Machine-learning estimates, not calculations

formula  symmetry  system  method  result
zinc-blende GaSb  F-43m  interstitial Mn next to interstitial Na  ML-estimated DFT-HSE06  E_bind (positive = bound) for (Mn_{i}–Na_{i})^{×} formed from Mn_{i}^{×} + Na_{i}^{•} + e⁻ 0.2 eV
3C-silicon carbide  F-43m, cubic  defect pair of a C-on-Si antisite defect and a F dopant on a Si site  ML-DFT-HSE06  E_bind (positive = bound) for (C_{Si}–F_{Si})^{•} formed from C_{Si}^{×} + F_{Si}^{•} 0.85 eV
C  Fd-3m  Si on C's site next to interstitial K  ML-DFT-HSE06  E_bind (positive = bound) for (Si_{C}–K_{i})′ formed from Si_{C}^{×} + K_{i}^{•} + 2 e⁻ -0.11 eV
HZO  Pc, monoclinic  defect pair of a Na dopant on a Hf site and a Zr-on-O antisite defect, long-range-ordered alloy  ML-DFT-HSE06  E_bind (positive = bound) for (Na_{Hf}–Zr_{O})′ formed from Na_{Hf}′′′ + Zr_{O}^{••} 2.17 eV
rutile tin dioxide  P42/mnm, tetragonal  defect pair of a P dopant on an O site and H in an interstitial position  ML-estimated DFT-HSE06  E_bind (positive = bound) for Fermi level at the valence band maximum -1.48 eV
quartz (silica)  P3221, trigonal  defect pair of a Lu dopant on a Si site and a Si vacancy defect  ML-DFT-HSE06  E_bind (positive = bound) for (Lu_{Si}–Vac_{Si})′′ formed from Lu_{Si}′ + Vac_{Si}′ 3.06 eV
wurtzite GaN  P63mc  Si on Ga's site next to interstitial Li  estimated DFT-HSE06  E_bind (positive = bound) for (Si_{Ga}–Li_{i})^{••} formed from Si_{Ga}^{•} + Li_{i}^{•} -0.5 eV
wurtzite AlN  P63mc  Sr on Al's site next to Ti on Al's site  surrogate DFT-HSE06  E_bind (positive = bound) for Fermi level in the middle of the gap 0.84 eV